Machine-learning estimates for real and hypothetical materials

RaNbTaO6 [C2/c] by ML-DFT (r2SCAN) => ε(0) 17.7
CsSiB<sub>3</sub>O<sub>7</sub> [Pna2<sub>1</sub>] by ML-hybrid DFT (HSE06) => ε<sub>∞</sub> 2.36